The following values are all machine-learning estimates of the named functional's results, rather than calculations or measurements. Some random noise has been added.

Question: For the C49-TiSi2/SiGe(001) heterointerface hosting a single Ti interstitial (remark: an idealized interface), what is the dopant segregation energy (positive if the dopant prefers the semiconductor interior to every interface site) in ML-predicted r2SCAN meta-GGA? Answer: -2.3 eV.
Applied to the K(110)/YB6(111) (calcium hexaboride type) interface with 5.5 atoms/nm² of S (remark: this method has passed no lab check, and failed one on pairs that react), ML-predicted r2SCAN+rVV10 gives the work of separation (relaxed, with the impurity staying on whichever surface gives the lower energy) as 0.6 J/m².
The E$_b$ for neutral pair from neutral constituents (positive means attraction) obtained with ML-predicted HSE06 hybrid DFT for the Zr$_{\mathrm{Ti}}$–Pt$_{\mathrm{i}}$ complex in anatase (TiO$_2$) is 1.0 eV.
As for TiAl(101) on La2SiO5(-101) (X1 oxyorthosilicate type) with O at a dose of 1.2e15 cm^-2 between them (remark: not checked against measurements), the impurity-modified work of separation with ML-predicted r2SCAN meta-GGA comes out at about 0.95 J/m².
Our ML-predicted r2SCAN meta-GGA estimate of the segregation energy (minimum dopant energy over interface sites minus its energy within the semiconductor) for the N_Si substitutional defect at the interface of Si(111) with an overlayer of K (remark: an idealized interface) is -2.4 eV.
For the energy of segregation (dopant at the optimal interface site minus dopant in the semiconductor) of an extra Ru atom between lattice sites at the interface of SiGe(110) with an overlayer of Tl (remark: an idealized interface), ML-predicted r2SCAN meta-GGA yields -0.92 eV.
The predicted interface segregation energy (lowest-energy interface site minus semiconductor bulk site) for the Al2Ti2O7/Si(001) heterointerface hosting the Bi_Si substitutional defect (remark: an idealized interface; a learned potential made the glass), using ML-predicted r2SCAN meta-GGA, is about -0.42 eV.
As for Ti-site Ni complexed with interstitial O (Ni$_{Ti}$–O$_{i}$) in tetragonal SrTiO$_{3}$ (I4/mcm, no. 140), the binding energy (positive if bound) for neutral pair from neutral constituents with ML-predicted HSE06 hybrid DFT comes out at about 0.4 eV.
The ML-predicted r2SCAN meta-GGA relaxed film-substrate work of separation for the Li(110)-on-Mo2C(111) (ζ-Fe2N type) interface carrying C at an areal density of 9.2 nm^-2 (remark: not checked against measurements) is about 2.27 J/m².
